According to ML-HSE06 + SOC, the interface of Ga₀.₁₂₅In₀.₈₇₅As with Ga₀.₆₈₇₅In₀.₃₁₂₅As, strained to InP (001) (remark: this method failed a lab check) has a conduction band offset E_c(second layer) − E_c(first layer) of 0.18 eV.
According to ML-HSE06 + SOC, the interface of In₀.₆₈₇₅Al₀.₃₁₂₅As₀.₃₁₂₅Sb₀.₆₈₇₅ with Ga₀.₂₅Al₀.₇₅As, strained to InP (001) (remark: this method failed a lab check) has a conduction band offset E_c(second layer) − E_c(first layer) of 0.09 eV.
At the ML-HSE06 + SOC level, the interface of In₀.₆₈₇₅Al₀.₃₁₂₅As₀.₂₅P₀.₇₅ with InP₀.₆₂₅As₀.₃₇₅, strained to Ge (110) (remark: this method failed a lab check) shows a conduction band offset E_c(second layer) − E_c(first layer) of -0.43 eV.
According to ML-HSE06 + SOC, the interface of In₀.₅Ga₀.₅As₀.₉₃₇₅P₀.₀₆₂₅ with Al₀.₁₈₇₅In₀.₈₁₂₅As, strained to Al₀.₁₈₇₅Ga₀.₈₁₂₅Sb (001) (remark: this method failed a lab check) has a conduction band offset E_c(second layer) − E_c(first layer) of 0.14 eV.
According to ML-HSE06 + SOC, the interface of In₀.₃₇₅Al₀.₅₆₂₅Ga₀.₀₆₂₅As₀.₂₅Sb₀.₇₅ with GaSb, strained to GaSb (001) (remark: this method failed a lab check) has a conduction band offset E_c(second layer) − E_c(first layer) of -0.19 eV.
According to ML-HSE06 + SOC, Ge0.875Sn0.125/Si0.4375Ge0.5625 on Si(001) (remark: this method failed a lab check) has a conduction band offset E_c(second layer) − E_c(first layer) of -0.05 eV.
At the ML-HSE06 + SOC level, the interface of Ga₀.₅₆₂₅In₀.₄₃₇₅P with Si₀.₅Ge₀.₄₃₇₅Sn₀.₀₆₂₅, strained to GaAs (110) (remark: this method failed a lab check) shows a conduction band offset E_c(second layer) − E_c(first layer) of -0.32 eV.
At the ML-HSE06 + SOC level, the interface of In₀.₅₆₂₅Al₀.₁₂₅Ga₀.₃₁₂₅P with GaSb₀.₄₃₇₅P₀.₅₆₂₅, strained to InP (001) (remark: this method failed a lab check) shows a conduction band offset E_c(second layer) − E_c(first layer) of 0.13 eV.
At the ML-HSE06 + SOC level, the interface of Al₀.₃₇₅In₀.₆₂₅As with In₀.₃₁₂₅Al₀.₀₆₂₅Ga₀.₆₂₅As₀.₇₅P₀.₂₅, strained to AlP₀.₇₅Sb₀.₂₅ (001) (remark: this method failed a lab check) shows a conduction band offset E_c(second layer) − E_c(first layer) of -0.02 eV.
At the ML-HSE06 + SOC level, the interface of Ge₀.₃₁₂₅Si₀.₆₈₇₅ with Ge₀.₄₆₈₇₅Si₀.₅₃₁₂₅, strained to Si (001) (remark: this method failed a lab check) shows a conduction band offset E_c(second layer) − E_c(first layer) of 0.06 eV.
According to ML-HSE06 + SOC, the interface of GaSb₀.₃₇₅As₀.₆₂₅ with GaP₀.₄₃₇₅As₀.₅₆₂₅, strained to AlAs (001) (remark: this method failed a lab check) has a conduction band offset E_c(second layer) − E_c(first layer) of 0.14 eV.
According to ML-HSE06 + SOC, the interface of CdS₀.₂₅Se₀.₅₆₂₅Te₀.₁₈₇₅ with Ge₀.₀₆₂₅Si₀.₉₃₇₅, strained to Si₀.₂₅Ge₀.₇₅ (110) (remark: this method failed a lab check) has a conduction band offset E_c(second layer) − E_c(first layer) of 0.25 eV.
At the ML-HSE06 + SOC level, the interface of In₀.₈₇₅Al₀.₁₂₅As₀.₆₂₅P₀.₃₇₅ with Cd₀.₇₅Mg₀.₂₅S₀.₆₈₇₅Se₀.₃₁₂₅, strained to InP₀.₈₁₂₅Sb₀.₁₈₇₅ (001) (remark: this method failed a lab check) shows a conduction band offset E_c(second layer) − E_c(first layer) of 0.18 eV.
According to ML-HSE06 + SOC, the interface of GaP₀.₈₇₅As₀.₁₂₅ with Al₀.₅In₀.₅P, strained to AlP (001) (remark: this method failed a lab check) has a conduction band offset E_c(second layer) − E_c(first layer) of -0.38 eV.
According to ML-HSE06 + SOC, the interface of InAs with Hg₀.₂₅Mg₀.₇₅S₀.₃₁₂₅Se₀.₆₈₇₅, strained to GaSb (001) (remark: this method failed a lab check) has a conduction band offset E_c(second layer) − E_c(first layer) of 0.70 eV.
According to ML-HSE06 + SOC, GaAs0.4375Sb0.5625/In0.0625Al0.9375As0.8125Sb0.1875 on GaAs(001) (remark: this method failed a lab check) has a conduction band offset E_c(second layer) − E_c(first layer) of -0.16 eV.
According to ML-HSE06 + SOC, the interface of In₀.₅₆₂₅Al₀.₄₃₇₅As₀.₃₇₅P₀.₆₂₅ with Al₀.₅In₀.₅P, strained to InP (001) (remark: this method failed a lab check) has a conduction band offset E_c(second layer) − E_c(first layer) of -0.09 eV.
According to ML-HSE06 + SOC, the interface of In₀.₀₆₂₅Al₀.₅Ga₀.₄₃₇₅As with Al₀.₆₂₅Ga₀.₃₇₅As₀.₅P₀.₅, strained to AlP (001) (remark: this method failed a lab check) has a conduction band offset E_c(second layer) − E_c(first layer) of -0.12 eV.
At the ML-HSE06 + SOC level, the interface of Ge₀.₂₁₈₇₅Si₀.₇₈₁₂₅ with Ga₀.₅₆₂₅Al₀.₄₃₇₅As, strained to Si (110) (remark: this method failed a lab check) shows a conduction band offset E_c(second layer) − E_c(first layer) of 0.21 eV.
At the ML-HSE06 + SOC level, the interface of Ga₀.₈₁₂₅In₀.₁₈₇₅As with GaSb₀.₅As₀.₅, strained to AlSb (001) (remark: this method failed a lab check) shows a conduction band offset E_c(second layer) − E_c(first layer) of 0.35 eV.
At the ML-HSE06 + SOC level, the interface of AlSb with Ga₀.₀₆₂₅Al₀.₉₃₇₅Sb, strained to GaSb (001) (remark: this method failed a lab check) shows a conduction band offset E_c(second layer) − E_c(first layer) of 0.00 eV.
At the ML-HSE06 + SOC level, the interface of Al₀.₈₁₂₅In₀.₁₈₇₅N with Ga₀.₁₂₅Al₀.₈₇₅N, strained to AlN (0001) (remark: this method failed a lab check) shows a conduction band offset E_c(second layer) − E_c(first layer) of 1.01 eV.
At the ML-HSE06 + SOC level, ZnS0.6875Te0.3125/ZnS0.375Se0.625 on Ge(110) (remark: this method failed a lab check) shows a conduction band offset E_c(second layer) − E_c(first layer) of -0.04 eV.
According to ML-HSE06 + SOC, the interface of In₀.₂₅Ga₀.₇₅As₀.₁₈₇₅Sb₀.₈₁₂₅ with Hg₀.₆₂₅Mg₀.₃₇₅Se₀.₇₅Te₀.₂₅, strained to InP (001) (remark: this method failed a lab check) has a conduction band offset E_c(second layer) − E_c(first layer) of -0.70 eV.